Estimates, from a fitted model

For each compound: ML-estimated heat of formation [eV/atom]; ML-estimated thermal conductivity [W m⁻¹ K⁻¹]; ML-estimated Debye temperature [K]; ML-estimated bulk modulus [GPa]
Er2Pb2O7, -2.4 1.55 367 167
K2Ti3O7, -3.1 2.80 498 98
ZrVIn2Mo4, -0.12 10.7 346 173
CaRh3, -0.27 29.3 311 150
hexagonal CoLu (#194), -0.27 31.0 267 96
Co2Si3Ge2, -0.25 21.1 493 146
H2Zn, 0.04 5.01 326 23.2
ScF2, -3.7 7.9 476 87
EuS1.92Se0.05, -1.8 1.84 262 65
InBr3O9, -0.30 1.75 231 24.7
Ba2Pd3O8, -1.4 4.61 304 99
SrCaH4, -0.62 3.94 432 43.2
TbAs12, -0.24 1.60 272 51
Ti2S3, -1.6 2.61 453 88
NaBBr4, -1.1 0.77 128 10.2
PdCeTeO6, -1.9 5.6 372 128
orthorhombic NaZnI3 (#62), -1.0 0.51 121 13.1
Cs2TeS4, -0.76 0.60 144 13.7
Cd0.15Ca0.85O, -3.0 5.6 556 117
(H3O)2HfF6, -2.2 1.40 296 24.5
Pb3C8O8, -0.77 2.18 231 33.4
Cu1.72Ag0.08S, -0.26 0.82 261 81
SbErS4, -1.1 1.53 238 45.7
cubic CeIn2 (#227), -0.57 6.5 205 60
Rb5Te3, -1.1 0.81 133 16.1
BaH6SO7, -1.6 1.05 300 31.3
PbNiF4, -2.3 1.58 299 73
Li1.38In0.62, -0.26 36.4 283 28.9
LiAg2S2, -0.53 2.32 213 55
Hf2Cl3F23, -1.9 1.06 185 12.9
Ni7Si, -0.23 48.9 467 205
Ca3In2N4, -0.73 5.2 426 101